Estimates, from a fitted model

ML-estimated forbidden gap [electronvolts]:
Li₀.₁₇Ag₀.₈₃InTe₂ | 0.96
EuInO₃ | 3.16
Imma Sr₀.₈Ba₀.₂Ga₂Te₄ | 1.03
ZnSb₂Br₂O₃ | 3.19
Rb₂HgSb(SH)S₃ | 2.51
In1.22Cu0.78Se2.3 | 1.05
BaZnTeO | 2.64
CsGaSi₃Se₈ | 2.74
K₃GaN₂ | 1.56
CdGa₂SiAs₃P | 1.78
HfS0.92Se1.08 | 1.49
Mn₆SnO₈ | 3.03
CuIn₀.₈₂Al₀.₁₈Se₂ | 1.20
Pnnm Ti₇Br₀.₁Cl₁₅.₉ | 2.03
CuGa0.78In0.22Se2 | 1.48
Cs₂CeLiO₄ | 3.16